These calculated values have been blurred a little, so none is exact.

For vanadium interstitial migration in wurtzite zinc oxide (q=+2, unpaired electrons: 3) (remark: In r2SCAN a form with the displaced host atom further from the guest, or the host further rearranged, lies up to 0.2 eV below the lowest compact form; At the lowest form or the saddle a carrier is only weakly bound, and spreads over much of the supercell), the approximate r²SCAN (0 0 1) in-plane migration barrier is 0.8 eV.
The table lists the approximate r²SCAN energy to transfer the dopant from the In0.5Al0.5As interior to the interface for Sc substituting for Al, Ga or In at the In0.5Al0.5As/In0.5Ga0.5As(001) interface (1.44×10¹⁴ per cm²) as about 0.02 eV.
When vacancy-mediated gold diffusion on the aluminum sublattice in fcc aluminum is treated with approximate r²SCAN, the solute–vacancy pair binding energy (negative = repulsive) is about 0.24 eV.
Evaluating the complex binding energy (N_O^× + P_Si^• → (N_O–P_Si)^•, energy cost of separating the pair) for the P_Si–N_O pair in hafnium silicate (HfSiO4) (I41/amd) with approximate r²SCAN gives 0.2 eV.
Property: complex binding energy (N_O′ + Zr_Sc′ → (N_O–Zr_Sc)′′, energy cost of separating the pair); system: N on O's site next to Zr on Sc's site in cubic Sc2O3 (Ia-3); approximate PBE0 value: -0.2 eV.
According to approximate HSE, the complex binding energy (neutral defects, energy cost of separating the pair) for Cd on Ga's site next to Mg on Ga's site in wurtzite GaN (P63mc) equals 0.36 eV.
The table lists the approximate r²SCAN energy to transfer the dopant from the GaN interior to the interface for the B-for-Ga or B-for-In substitution at the heterointerface of In0.25Ga0.75N on (0001)-oriented GaN (0.71×10¹⁴ per cm²) as -0.32 eV.
With the approximate r²SCAN functional, the trap level Et − Ev (2-/3-) for N on C's site next to a vacancy of Si in 4H-SiC (P63mc) (remark: N_C–v_Si can rearrange into a lower defect) works out to about 2.7 eV.
Approximate HSE06+SOC | InAs/Al0.1875In0.8125As, strained to In0.8125Al0.1875As (001) | valence band step from In0.8125Al0.1875As to InAs | about 0.1 eV
